Surrogate-model predictions

{"formula": "Zn(0001)–Ca-terminated orthorhombic perovskite-structured CaZrO3(010) interface", "xc": "ML-estimated r²SCAN+rVV10", "remark": "this method failed a lab check: a work of adhesion's change between two substrates", "W_sep [J m⁻²]": 0.85}
{"formula": "Pa-3 CuS2(100) on Cmcm V2B3(010)", "xc": "ML-estimated r²SCAN+rVV10", "W_sep [J m⁻²]": 4.37}
{"formula": "rock-salt NbN(100)/BaGeF6(11-20)", "xc": "ML-estimated r²SCAN+rVV10", "remark": "this method failed a lab check: work of separation", "W_sep [J m⁻²]": 1.06}
{"formula": "ZrSiSe(001)/NbGe2(10-11)", "xc": "ML-estimated r²SCAN+rVV10", "W_sep [J m⁻²]": 0.95}
{"formula": "Ti3AlN(110)/V8N(110)", "xc": "ML-estimated r²SCAN+rVV10", "W_sep [J m⁻²]": 4.99}
{"formula": "BaNb4O6(100)/tetragonal YSi2(001)", "xc": "ML-estimated r²SCAN+rVV10", "W_sep [J m⁻²]": 2.19}
{"formula": "Pnma SrRuO3(100) on P-4m2 Si3Ge(112) [diamond structure (110)]", "xc": "ML-estimated r²SCAN+rVV10", "remark": "this method failed a lab check: work of separation", "W_sep [J m⁻²]": 2.83}
{"formula": "rhombohedral BaTiO3(11-20)/Ba2ZnN2(001)", "xc": "ML-estimated r²SCAN+rVV10", "W_sep [J m⁻²]": 0.86}
{"formula": "Pt2Si3(0001)/NdOCl(001)", "xc": "ML-estimated r²SCAN+rVV10", "remark": "this method failed a lab check: work of separation", "W_sep [J m⁻²]": 0.45}
{"formula": "Ac(111)/CoGa(110)", "xc": "ML-estimated r²SCAN+rVV10", "W_sep [J m⁻²]": 2.53}
{"formula": "ZrSe3(001)/NdAlO3(01-12)", "xc": "ML-estimated r²SCAN+rVV10", "W_sep [J m⁻²]": 0.62}
{"formula": "LaN(100)/SrNb6O16(010)", "xc": "ML-estimated r²SCAN+rVV10", "W_sep [J m⁻²]": 2.22}
{"formula": "Pm-3m SrMg(110) on Pnma Co2Si(101)", "xc": "ML-estimated r²SCAN+rVV10", "W_sep [J m⁻²]": 2.6}
{"formula": "Be(0001)–Pd-terminated delafossite-structured PdCoO2(0001) interface", "xc": "ML-estimated r²SCAN+rVV10", "remark": "this method has passed no lab check, and failed one on pairs that react", "W_sep [J m⁻²]": 5.49}
{"formula": "P63/mmc ZrNi3(10-10) on Fm-3m Ag(111)", "xc": "ML-estimated r²SCAN+rVV10", "W_sep [J m⁻²]": 2.96}
{"formula": "CrO2(100)/InTe(111)", "xc": "ML-estimated r²SCAN+rVV10", "W_sep [J m⁻²]": 1.14}
{"formula": "Ca(111)–SiO2(001) (α-cristobalite type) interface", "xc": "ML-estimated r²SCAN+rVV10", "remark": "this method failed a lab check: a work of adhesion's change between two substrates", "W_sep [J m⁻²]": 2.82}
{"formula": "BaNb4O6(100)/Nb3Au(100)", "xc": "ML-estimated r²SCAN+rVV10", "W_sep [J m⁻²]": 3.12}
{"formula": "P4/mmm FePt(001) on P4/mmm TiAlN2(001) [rock salt (100)]", "xc": "ML-estimated r²SCAN+rVV10", "W_sep [J m⁻²]": 2.83}
{"formula": "NiMnSb(111)/CoSi2(111)", "xc": "ML-estimated r²SCAN+rVV10", "W_sep [J m⁻²]": 3.1}
{"formula": "P63/mmc Mg(0001) on Pnma BaCu2Se2(101)", "xc": "ML-estimated r²SCAN+rVV10", "remark": "this method failed a lab check: work of separation", "W_sep [J m⁻²]": 1.1}
{"formula": "Immm V3B4(110) on P63/mmc Be(10-11)", "xc": "ML-estimated r²SCAN+rVV10", "W_sep [J m⁻²]": 3.69}
{"formula": "F-43m ScAuSn(110) on Immm RbO(011)", "xc": "ML-estimated r²SCAN+rVV10", "W_sep [J m⁻²]": 0.56}
{"formula": "P-6m2 NbN(10-11) on Cmcm CaAg(010)", "xc": "ML-estimated r²SCAN+rVV10", "W_sep [J m⁻²]": 1.8}